Estimated by a model fitted to DFT

orthorhombic Pb2OClF(010) with a tetragonal SnF4(001) overlayer was studied in ML-estimated r2SCAN+rVV10, where its work of separation equals 0.24 J/m².